Approximate values from a learned model for real and hypothetical materials (not first-principles results)

crystal  space group  functional  shear modulus [GPa]
SrMg2GaV  I4mm  ML-DFT (r2SCAN)  26.4
orthorhombic AuPdY3  Pmc2_1, No. 26  ML-DFT (r2SCAN)  17.6